Surrogate-model predictions for real and hypothetical materials:

monolayer WSSe (S side down)/Au(110) by ML-r²SCAN+rVV10 with HSE06 band edges (remark: this method failed a lab check) -> electron barrier 0.48 eV
monolayer PbI2/Fe(100) by ML-r²SCAN+rVV10 with HSE06 band edges (remark: this method failed a lab check) -> electron barrier 0.39 eV
monolayer Bi2Se3/Ta(110) by ML-r²SCAN+rVV10 with HSE06 band edges (remark: this method failed a lab check) -> electron barrier -0.37 eV
monolayer GeS/TaN(100) by ML-r²SCAN+rVV10 with HSE06 band edges (remark: this method failed a lab check) -> electron barrier 0.79 eV
monolayer GaSe on Ru(11-20) by ML-r²SCAN+rVV10 with HSE06 band edges (remark: this method failed a lab check) -> electron barrier 1.04 eV
monolayer HfS2/VN(100) by ML-r²SCAN+rVV10 with HSE06 band edges (remark: this method failed a lab check) -> electron barrier 0.26 eV
monolayer SnSe2/NiTe2 by ML-r²SCAN+rVV10 with HSE06 band edges (remark: this method failed a lab check) -> electron barrier 0.16 eV
monolayer GeSe on W(110) by ML-r²SCAN+rVV10 with HSE06 band edges (remark: this method failed a lab check) -> electron barrier 0.96 eV
monolayer PbI2 on HfTe2 by ML-r²SCAN+rVV10 with HSE06 band edges (remark: this method failed a lab check) -> electron barrier 0.64 eV
monolayer GaTe/Ta(110) by ML-r²SCAN+rVV10 with HSE06 band edges (remark: this method failed a lab check) -> electron barrier 0.71 eV
monolayer WSSe (S side down)/Zn(0001) by ML-r²SCAN+rVV10 with HSE06 band edges (remark: this method failed a lab check) -> electron barrier 0.37 eV
monolayer WSi2N4/TaC(100) by ML-r²SCAN+rVV10 with HSE06 band edges (remark: this method failed a lab check) -> electron barrier 0.39 eV
monolayer α-In2Se3 (tetrahedral In down)/MoSi2(110) by ML-r²SCAN+rVV10 with HSE06 band edges (remark: this method failed a lab check) -> electron barrier 0.15 eV
monolayer BiOCl/Sb(0001) by ML-r²SCAN+rVV10 with HSE06 band edges (remark: this method failed a lab check) -> electron barrier -0.04 eV
monolayer ZrS2/NbC(100) by ML-r²SCAN+rVV10 with HSE06 band edges (remark: this method failed a lab check) -> electron barrier 0.31 eV
monolayer Sb2Te3/Ru(11-20) by ML-r²SCAN+rVV10 with HSE06 band edges (remark: this method failed a lab check) -> electron barrier -0.09 eV